ML-r²SCAN gives SrZn(CN₂)₂ [#61] (at 300 K) an isotopically pure lattice thermal conductivity of 1.66 W/(m K).
ML-r²SCAN+rVV10 gives the Hf(0001)–ML SnO interface a unrelaxed work of separation of 1.58 J/m².
ML-r²SCAN gives Mg in Cu at 900 K a free energy of segregation to grain boundaries of -0.44 eV.
ML-r²SCAN+rVV10 with HSE06 band edges predicts that the Pd(110)–ML SnSe₂ interface (remark: this method failed a lab check) has an electron barrier of 0.18 eV.
ML-r²SCAN+rVV10 predicts that zinc gallium germanium oxide glass (Zn₀.₄₉Ga₀.₃₄Ge₀.₁₇O₁.₃₄) (remark: a learned potential made the glass) has a formation energy of -1.77 eV/atom.
ML-r²SCAN+rVV10 gives ordered SiCd₀.₅Zn₂.₅AlTe₅ (101) [#5] a surface energy of 0.49 J/m2.
ML-r²SCAN+rVV10 predicts that Cs₇In₂GaSi₂GeAs₆ [#160] has a shear modulus of 11.7 GPa.
ML-r²SCAN+rVV10 predicts that LiTlHg₂S₄ [#121] has a mean electron mass of 0.118 m_e.
ML-r²SCAN+rVV10 with HSE06 band edges gives Pd(001) on MgF2(101) (rutile structure) an electron barrier of 3.79 eV.
ML-r²SCAN+rVV10 predicts that Mg(0001) on Al-terminated Ti₂AlC(0001) (remark: this method failed a lab check) has a work of separation of 1.66 J/m².
ML-HSE06 + SOC gives Cd0.125Mg0.875S/Al0.4375Ga0.5625As on MgS(001) (remark: this method failed a lab check) an electron barrier from the first layer into the second of 0.15 eV.
ML-r²SCAN gives La2TeO6 [P21/c] (at 300 K) an isotopically pure lattice thermal conductivity of 3.15 W/(m K).